Surrogate-model predictions

With estimated r2SCAN+rVV10, we obtain for CuPd(110) on SnO2(110) (rutile structure) (remark: this method failed a lab check: a work of adhesion's change between two substrates) an interfacial work of separation of 1.64 J/m^2.
With estimated r2SCAN+rVV10, we obtain for the orthorhombic FeAl₆(001)/cubic TiCoSb(110) interface (remark: this method failed a lab check: work of separation) an interfacial work of separation of 2.61 J/m^2.
With estimated r2SCAN+rVV10, we obtain for the tetragonal YSi₂(001)/cubic VFeSb(110) interface (remark: this method failed a lab check: work of separation) an interfacial work of separation of 2.87 J/m^2.
Calculations on the hexagonal Nb₂GaC(0001)/rhombohedral MgCN₂(01-12) interface with estimated r2SCAN+rVV10 (remark: this method failed a lab check: work of separation) yield an interfacial work of separation of 1.58 J/m^2.
With estimated r2SCAN+rVV10, we obtain for the Co(0001)–TiSi₂(111) (C54 type) interface (remark: this method has passed no lab check, and failed one on pairs that react) an interfacial work of separation of 3.47 J/m^2.
With estimated r2SCAN+rVV10, we obtain for P21/c TaON(100) on Cmcm CsCuO(100) an interfacial work of separation of 0.75 J/m^2.
Calculations on the monoclinic MoO₂(100)/orthorhombic AuSn₄(001) interface with estimated r2SCAN+rVV10 yield an interfacial work of separation of 0.75 J/m^2.
Calculations on the α-Al(111)/B2 HoHg(111) interface with estimated r2SCAN+rVV10 yield an interfacial work of separation of 2.08 J/m^2.
With estimated r2SCAN+rVV10, we obtain for P63/mmc LiO(11-20) on R-3m CaCN2(01-12) an interfacial work of separation of 1.34 J/m^2.
With estimated r2SCAN+rVV10, we obtain for Pm-3m TiRe(110) on Pmc21 AlGaN2(100) [wurtzite (11-20)] (remark: this method failed a lab check: work of separation) an interfacial work of separation of 3.13 J/m^2.
With estimated r2SCAN+rVV10, we obtain for the tetragonal TiSb₂(110)/monoclinic Nb₂O₅(100) interface (remark: this method failed a lab check: work of separation) an interfacial work of separation of 1.07 J/m^2.
Calculations on the cubic LaCd(110)/Cu3Au-type VIr₃(100) interface with estimated r2SCAN+rVV10 yield an interfacial work of separation of 3.75 J/m^2.